Surrogate-model predictions

With surrogate r2SCAN, we obtain for F on Se moving with a neighbouring V_Se [-1] in ZnSe (zinc-blende) a migration barrier of 2.34 eV.
With surrogate r2SCAN, we obtain for Re(i)(0) in 4H-SiC a diffusion barrier of 1.93 eV.
With estimated HSE06, we obtain for the Y interstitial [+3] in In2O3 (Ia-3) (bixbyite) a kinetic barrier to long-range diffusion of 1.48 eV.
Calculations on the +1 state of the interstitial Ni atom in GaN (wurtzite) with ML-HSE06 yield an energy barrier for diffusion (excluding formation) of 0.83 eV.